Estimates from a network trained on simulations for known or invented materials.

When the manganese thorium phosphide Mn2Th4P5 [P-3m1] is calculated with ML-r²SCAN, the predicted E_g is 0.0 eV.

We ran ML-r²SCAN on the magnesium chromium oxide Mg3CrO6 [R-3] (temperature: 300) and found that its isotropic average of the lattice thermal conductivity tensor at 300 K without isotopic disorder (phonon Boltzmann equation, r2SCAN meta-GGA) is 4 W/mK.

When paired B-on-Y and Y-on-B antisites in YB3O6 [Ia-3] (charge: 0) is calculated with ML-r²SCAN, the energy cost of swapping two nearby atoms is 5.0 eV.

When amorphous Se37Si20Te43 is calculated with ML-r2SCAN+rVV10 (remark: a learned potential made the glass), the E_form is -0.1 eV atom⁻¹.

We ran ML-r²SCAN on the (0001) surface of La6CoIn2C [R-3] and found that its WF is 2.9 eV.

We ran ML-r²SCAN on the largely disordered Zr3Hf–a-ZrO2 interface (remark: a learned potential made the glass; this method failed a lab check) and found that its effective work function (EWF) is 3.6 eV.

We ran ML-HSE06 + spin-orbit coupling on GaP/In0.6875Al0.0625Ga0.25As0.75Sb0.25 on InP0.8125Sb0.1875(001) (remark: this method failed a lab check) and found that its valence-band edge of GaP above that of In0.6875Al0.0625Ga0.25As0.75Sb0.25 is -0.2 eV.

We ran ML-r²SCAN on Ge and Hf on each other's sites in Hf2Al2GeAu [Cmcm] (charge: 0) and found that its energy cost of swapping two nearby atoms is 3.1 eV.